Properties predicted by machine learning for materials that may not exist

## BiHfGe₂O₈ in P4/m, #83
ML-r2SCAN meta-GGA results
estimated band-gap energy: 0.11 eV

## CaMg3Cd8Te12 in P1
ML-HSEsol results
estimated band-gap energy: 2.06 eV

## monolayer ZrSe₂ in contact with PtTe
ML-r2SCAN+rVV10 results
unrelaxed interfacial cleavage energy: 0.30 J/m^2

## PrMo₂SbO₉ in C2/c, #15, (100) face, from the bulk band edges
ML-HSE06 hybrid DFT results
remark: 4f levels left out
E_vac − E_VBM: 8.31 eV

## amorphous Si88Al12 oxynitride with 38% N
ML-HSE06 hybrid DFT results
remark: a learned potential made the glass
estimated energy gap including band tails: 4.71 eV

## ordered In₀.₅Ga₀.₅P in P4̄m2, #115, gallium interstitial, at the allowed chemical potentials that minimize its formation energy
ML-r2SCAN with HSE06 band edges results
remark: further charges may be stable
energy of defect formation with the Fermi level at the gap centre: 2.88 eV

## ordered Hf₀.₅Zr₀.₅OsSb in P4̄m2, #115
ML-r2SCAN meta-GGA results
estimated band-gap energy: 0.06 eV

## junction between In₀.₃₁₂₅Ga₀.₆₈₇₅As₀.₇₅P₀.₂₅ and Si, strained to Ge (110)
ML-HSE06 with spin–orbit coupling results
remark: this method failed a lab check
valence band discontinuity ΔEv (positive if higher in In₀.₃₁₂₅Ga₀.₆₈₇₅As₀.₇₅P₀.₂₅): 0.11 eV

## bertrandite (Be₄Si₂O₇(OH)₂)
ML-r2SCAN meta-GGA results
estimated band-gap energy: 6.63 eV

## Lu₆In₃Co₄Si₃ in I4/mmm, #139
ML-r2SCAN meta-GGA results
formation energy from the elements: -0.56 eV per atom

## SnI2 in R3m
ML-r2SCAN+rVV10 results
average lattice thermal conductivity κL at 300 K without isotope scattering (Boltzmann transport equation, r2SCAN): 0.84 W m⁻¹ K⁻¹

## tetragonal Ni₃P(110) on top of cubic CdS(110)
ML-r2SCAN+rVV10 with HSE06 band edges results
remark: this method failed a lab check
ΦBn: 0.30 eV